Neural-network predictions (not calculations):

formula	theory	plasma frequency [eV]
Ti3CuC2 MAX phase	ML-r²SCAN	3.21